Approximate values from a learned model for possibly hypothetical materials.

formula; symmetry; system; method; remark; result
ZrPdCu2; Pmmn; -; ML-DFT-r2SCAN; -; wavelength (dip in reflectance) 579 nm
KZnScTe3; Cmcm; -; ML-r²SCAN+SOC; -; conduction spin splitting coefficient α 0.0000 eV Å
Na8Sb2Ge; Immm; -; ML-r²SCAN+SOC; -; r2SCAN gap with the coupling 0.32 eV
SmHo3Cd2Ni2O10; P2_1; -; ML-r²SCAN+U shifted to the HSE06 gap; -; refractive index at 589 nm (along c) 2.09
Sc3Co8In; P3m1; -; ML-DFT-r2SCAN; -; cohesive energy with spin-orbit coupling 4.51 eV/atom
monoclinic arsenic telluride (001) covered by trigonal BaMg2P2(10-11); -; -; ML-r²SCAN+rVV10; -; shortest distance across 2.42 Å
Y2Ru2B2C; C2/m; -; ML-DFT-r2SCAN; -; sunlight absorbed by an opaque piece 51.3 %
cubic zinc gallate (111) contacted by cubic SrTl(100); -; -; ML-r²SCAN+rVV10 with HSE06 band edges; this method failed a lab check; hole barrier 4.22 eV
BaCaLi2As2; P-3m1; -; ML-r²SCAN+rVV10 and r²SCAN; -; electron polaron binding 29 meV
Ru3Mg13; R3c; -; ML-DFT-r2SCAN; -; sunlight absorbed by an opaque piece 40.4 %
SrMn2(As2O7)2; P-1; -; ML-r²SCAN+U; -; isochoric specific heat at 298 K 0.524 J/(g K)
FrNaF6; R-3m; -; ML-r²SCAN shifted to the HSE06 gap+SOC; -; direct absorption at 589 nm 0.0 per μm
LaRhSn4Si2; P4/mmm; -; ML-DFT-r2SCAN; -; absorption of a small sphere in water (400 to 700 nm) 11.5 μm²/μm³
TiPdSn; F-43m; -; ML-r²SCAN+SOC; -; conduction spin splitting 5.4 meV
HgZrCl6; P-31c; -; ML-r²SCAN+rVV10 shifted to the HSE06 gap; -; refractive index at long wavelengths 1.97
LiGe2As3; Cmc2_1; absolute temperature 300 K; ML-DFT-r2SCAN; -; frequency below which heat is carried (90%) 91 cm-1